Approximate values: calculated results with some random noise added.

The value we adopt for the approximate DFT-HSE06 partition energy in Si₀.₇₅Ge₀.₂₅ relative to Si of the Si₀.₇₅Ge₀.₂₅/Si(001) heterostructure with an interfacial Ge or Si atom replaced by Zn (at a coverage of 1.69 × 10¹⁴ atoms cm⁻²) (remark: the alloy is an ordered stand-in) is about -0.27 eV.
For the partition energy E_part (in AlAs − in GaAs) for the AlAs/GaAs(001) heterojunction with an interfacial P_As defect (at a coverage of 1.56 × 10¹⁴ atoms cm⁻²), the approximate DFT-HSE06 value is -0.11 eV.
For the dopant energy in bulk Ge relative to bulk Si₀.₂₅Ge₀.₇₅ for Sn substituting for Ge or Si at the interface of Ge grown on Si₀.₂₅Ge₀.₇₅(001) (at a coverage of 1.59 × 10¹⁴ atoms cm⁻²) (remark: the alloy is an ordered stand-in), the approximate DFT-HSE06 value is about 0.13 eV.
Using approximate DFT-HSE06, we find that the partition energy in GaAs relative to Ge for F as an interstitial at the interface of GaAs on Ge(001) (1.55×10¹⁴ per cm²) is about -0.09 eV.
For the Al₀.₂₅Ga₀.₇₅N/GaN(0001) heterojunction with an interfacial As_N defect (at a coverage of 2.85 × 10¹⁴ atoms cm⁻²), the partition energy E_part (in Al₀.₂₅Ga₀.₇₅N − in GaN) expected from approximate DFT-HSE06 is 0.37 eV.
Applied to Sn substituting for Al, Ga or In at the In₀.₅Al₀.₅P/In₀.₅Ga₀.₅P(001) interface (at a coverage of 1.55 × 10¹⁴ atoms cm⁻²), approximate DFT-HSE06 gives the partition energy E_part (in In₀.₅Al₀.₅P − in In₀.₅Ga₀.₅P) as 0.08 eV.
[approximate DFT-HSE06] The partition energy E_part (in In₀.₂₅Ga₀.₇₅N − in GaN) for Zn substituting for Ga or In at the In₀.₂₅Ga₀.₇₅N/GaN(0001) interface (at a coverage of 2.85 × 10¹⁴ atoms cm⁻²) is about -0.2 eV.
If approximate DFT-HSE06 is used for interstitial Li at the Si₀.₅Ge₀.₅/Si(001) interface (at a coverage of 1.69 × 10¹⁴ atoms cm⁻²) (remark: the alloy is an ordered stand-in), the resulting partition energy in Si₀.₅Ge₀.₅ relative to Si is 0.0 eV.
Using approximate DFT-HSE06, we find that the partition energy ΔE_part (in Ge relative to in Si) for Tl incorporated on Ge or Si sites at the boundary between the Ge layer and the underlying Si(001) (at a coverage of 1.69 × 10¹⁴ atoms cm⁻²) is -0.51 eV.
According to approximate DFT-HSE06, the partition energy ΔE_part (in Ge relative to in Si) for interstitial Br at the Ge/Si(111) interface (at a coverage of 1.95 × 10¹⁴ atoms cm⁻²) (remark: another sort of site lies lower) equals -0.7 eV.
For the In₀.₅Al₀.₅P/In₀.₅Ga₀.₅P(001) heterojunction with an interfacial O_P defect (at a coverage of 1.55 × 10¹⁴ atoms cm⁻²), we find the approximate DFT-r2SCAN partition energy E_part (in In₀.₅Al₀.₅P − in In₀.₅Ga₀.₅P) to be -0.82 eV.
For Sb incorporated on Ge or Si sites at the boundary between the Ge layer and the underlying Si(110) (at a coverage of 1.59 × 10¹⁴ atoms cm⁻²), we find the approximate DFT-r2SCAN partition energy ΔE_part (in Ge relative to in Si) to be -0.05 eV.
The partition energy in Si₀.₅Ge₀.₅ relative to Si obtained with approximate DFT-r2SCAN for the Si₀.₅Ge₀.₅/Si(110) heterostructure with an interfacial Ge or Si atom replaced by P (at a coverage of 1.19 × 10¹⁴ atoms cm⁻²) (remark: the alloy is an ordered stand-in) is 0.00 eV.
Evaluating the partition energy ΔE_part (in Ge relative to in Si) for Al incorporated on Ge or Si sites at the boundary between the Ge layer and the underlying Si(001) (at a coverage of 1.69 × 10¹⁴ atoms cm⁻²) with approximate DFT-r2SCAN gives about -0.82 eV.
With the approximate DFT-r2SCAN functional, the partition energy ΔE_part (in Ge relative to in Si) for Tl incorporated on Ge or Si sites at the boundary between the Ge layer and the underlying Si(111) (at a coverage of 1.95 × 10¹⁴ atoms cm⁻²) works out to about -0.42 eV.
